Estimates, from a fitted model

For each compound: ML-estimated Debye temperature [K]; ML-estimated bulk modulus B [GPa]; ML-estimated enthalpy of formation ΔH_f [eV/atom]
Pr0.98Sb0.567As0.243Te1.21: 222 61 -1.35
Ba0.6Be0.4O: 349 92 -3.03
Ag14GeAs2S12: 170 44.4 -0.17
Ba2V4Te2H2O17: 301 44.4 -2.19
TeSeZr [Pnma]: 202 34.8 -1.25
GePdTe: 258 95 -0.41
CeAsS: 300 84 -1.79
Pd2C: 273 172 0.10
Ca2SbPt2: 220 85 -0.97
Fe1.96Ni0.04P [P4/nmm]: 508 172 -0.45
LaFeSi3: 444 107 -0.58
TlCu0.8Ag1.2Te2: 126 32.3 -0.17
CsOs2P2: 235 59 -0.46
Hf2Y4Ge5: 320 94 -0.91
FeC0.05N0.95: 497 187 -0.18
YO3P: 432 98 -3.20
Ca3.68Tb0.32Bi3 [I-43d]: 186 42.0 -0.97
HfZrTaI3: 164 39.0 -0.80
SiNi3Sb: 318 145 -0.40
BaFe2Si2: 355 71 -0.36
Mo3Rh5 [P4/mmm]: 458 274 -0.22
As9Hg7Se20 [P21]: 152 24.3 -0.18
YbFeAsO: 276 93 -1.77
Ge0.28Ta3Re6.72: 283 335 -0.19